Surrogate-model predictions

At the ML-estimated HSE06 level, the Mo_Ce-N_i pair in fluorite CeO2 (remark: shallow levels aren't counted) shows a +3/+1 charge-state transition energy above the VBM of 1.78 eV. At the ML-estimated HSE06 hybrid DFT level, interstitial Na next to interstitial vanadium (V, which isn't a vacancy) in monoclinic HfO2 (space group P21/c) shows a complex binding energy for Na_i^+1 + vanadium_i^-1 -> (Na_i–vanadium_i)^0 (energy released on pairing) of 0.57 eV.